Rough figures, taken from calculations and perturbed at random.

If approximate DFT-HSE06 is used for the interface between In0.5Al0.5As and the InP(001) substrate, the resulting ΔEv (In0.5Al0.5As relative to InP) is about 0.39 eV.
Applied to the interface of germanium grown on (111) silicon, approximate DFT-r2SCAN gives the ΔEv (Ge relative to Si) as 0.78 eV.
This section concerns the interface between In0.5Ga0.5P and the GaAs(001) substrate, whose ΔEv (In0.5Ga0.5P relative to GaAs) in approximate DFT-r2SCAN is about -0.15 eV.
For the interface of germanium grown on (001) silicon, approximate DFT-r2SCAN gives the ΔEv (Ge relative to Si) as about 1.0 eV.
[approximate DFT-r2SCAN] The ΔEv (In0.5Al0.5As relative to InP) for the interface of In0.5Al0.5As on InP(001) is about 0.04 eV.
If approximate DFT-r2SCAN is used for the interface of Al0.25Ga0.75N on GaN(0001), the resulting ΔEv (Al0.25Ga0.75N relative to GaN) is about -0.30 eV.
Note that the approximate DFT-r2SCAN ΔEv (AlAs relative to GaAs) for the interface between AlAs and the GaAs(001) substrate is about -0.5 eV.
The approximate DFT-HSE06 value of the ΔEv (In0.5Al0.5As relative to InP) for the interface between In0.5Al0.5As and the InP(001) substrate is about 0.3 eV.
Turning to the interface of Si0.75Ge0.25 on Si(110) (remark: the alloy is an ordered stand-in), the approximate DFT-HSE06 ΔEv (Si0.75Ge0.25 relative to Si) amounts to about -0.02 eV.
When the interface of In0.25Ga0.75As on GaAs(001) is treated with approximate DFT-r2SCAN, the ΔEv (In0.25Ga0.75As relative to GaAs) is 0.07 eV.
The ΔEv (Si relative to Si0.75Ge0.25) obtained with approximate DFT-HSE06 for the interface of Si on Si0.75Ge0.25(001) (remark: the alloy is an ordered stand-in) is -0.03 eV.
This section concerns the interface between AlAs and the GaAs(001) substrate, whose ΔEv (AlAs relative to GaAs) in approximate DFT-HSE06 is about -0.6 eV.
Based on approximate DFT-r2SCAN, the ΔEv (Ge relative to Si0.25Ge0.75) for the interface of Ge on Si0.25Ge0.75(001) (remark: the alloy is an ordered stand-in) is estimated at 0.3 eV.
For the interface between the GaAs film and the Ge(110) substrate, the ΔEv (GaAs relative to Ge) at the approximate DFT-HSE06 level of theory is -0.43 eV.
Approximate DFT-HSE06 predicts the ΔEv (In0.5Al0.5As relative to InP) for the interface between In0.5Al0.5As and the InP(001) substrate to be about 0.0 eV.
Approximate DFT-r2SCAN | the interface between In0.5Al0.5As and the InP(001) substrate | ΔEv (In0.5Al0.5As relative to InP) | 0.15 eV
